Surrogate-model predictions

bulk 2H-MoS2, Nb_Mo-Ti_Mo complex by ML-HSE06 (remark: shallow levels aren't counted) -> thermodynamic -1/-2 level above the valence band 0.61 eV
hexagonal La2O3, Br_i carrying total charge +3 by ML-predicted r2SCAN -> migration enthalpy 1.51 eV
cubic BN, complex of aluminum in place of one boron atom and a potassium atom occupying a boron site by ML-estimated HSE06 (remark: shallow levels aren't counted) -> energy of the +2/+1 transition below the conduction band bottom 5.49 eV
Cu2O [Pn-3m], C atom occupying an O site next to a vacant O site by estimated HSE06 -> stabilization energy of the pair in C_O(-2) + v_O(0) → C_O–v_O(-2) 0.14 eV
hafnon, HfSiO4, nearest-neighbor pair of a Zr atom occupying a Hf site and Mg in place of one Hf atom by estimated HSE06 (remark: shallow levels aren't counted) -> E_C − ε(0/-1) 6.24 eV
rhombohedral perovskite LaAlO3, complex of Ca at an Al site and a Mn atom occupying a La site by ML-predicted HSE06 (remark: shallow levels aren't counted) -> transition level for +3/+2 relative to the VBM 0.08 eV
silicon, complex of aluminum on the silicon site and ruthenium at a silicon site by ML-estimated HSE06 (remark: shallow levels aren't counted) -> ε(+1/0) referenced to the valence band edge 0.9 eV
diamond-cubic Ge [Fd-3m], nitrogen on the germanium site next to a nitrogen interstitial by ML-predicted HSE06 -> energy lowering upon pairing, N_Ge(0) + N_i(0) → N_Ge–N_i(0) 2.08 eV
monoclinic HfO2, In on Hf's site next to interstitial Cr by ML-estimated HSE06 -> fixed-charge binding energy (q = -3) 0.07 eV
rock-salt MgO, C on the O sublattice as a nearest neighbour of F on the O sublattice by ML-HSE06 -> complex binding energy with E_F at the valence band's top -2.2 eV
diamond, As on the C sublattice next to N at an interstitial site by ML-predicted HSE06 -> pair binding energy at total charge 0 1.54 eV
cubic Sc2O3 [Ia-3], Cr_i interstitial paired with a Cu_i interstitial by ML-predicted HSE06 (remark: shallow levels aren't counted) -> +4/+3 level, VBM-referenced 1.69 eV
zinc-blende GaAs, Cu atom at an interstitial site next to a Fe interstitial by estimated HSE06 -> binding energy evaluated at mid-gap 0.2 eV
4H-SiC, H_i defect and the N-on-Si substitution side by side by ML-predicted HSE06 -> fixed-charge binding energy (q = -1) 1.4 eV
monoclinic ZrO2 [P21/c], Fe on the Zr sublattice paired with a single Al atom replacing Zr at nearest-neighbour distance by ML-estimated HSE06 -> stabilization energy of the pair in Al_Zr(-1) + Fe_Zr(-2) → Al_Zr–Fe_Zr(-3) -0.13 eV
zinc-blende CdTe, Mn_Cd-V_Te pair by estimated HSE06 -> binding energy (positive if they attract) (between neutral defects) 0.46 eV
bixbyite In2O3 [Ia-3], N occupying one O site paired with the Cd-on-In substitution at nearest-neighbour distance by ML-HSE06 -> binding energy (positive if they attract) (Fermi level at mid-gap) 2.05 eV
SnO2, Br on interstitial sites [+3], rutile by ML-predicted r2SCAN -> migration barrier 1.11 eV
zircon (ZrSiO4), Ba on the Si site paired with substitutional Mn on the Si sublattice by estimated HSE06 -> binding energy (positive if they attract) (Ba_Si(+1) + Mn_Si(+1) → Ba_Si–Mn_Si(+2)) 0.43 eV
Ru, C substituting Ru and migrating via a Ru vacancy, hcp by surrogate r2SCAN -> rate-limiting migration barrier 1.64 eV
β-Si3N4, nearest-neighbour pair of Zr at a site normally held by Si and the In-on-Si substitution by ML-estimated HSE06 -> binding energy with pair and constituents neutral 0.08 eV
α-Al2O3, complex of As in place of one Al atom and a K_i interstitial by ML-predicted HSE06 -> stabilization energy of the pair in As_Al(+1) + K_i(+1) → As_Al–K_i(+2) -0.15 eV
β-Ga2O3, Zr in place of one Ga atom paired with a Li interstitial by ML-HSE06 -> binding energy for E_F pinned at the conduction band's bottom -0.39 eV
zincite (ZnO), C atom occupying an O site paired with substitutional Ta on the Zn sublattice by surrogate HSE06 (remark: shallow levels aren't counted) -> transition level above valence band (+2/+1) 1.75 eV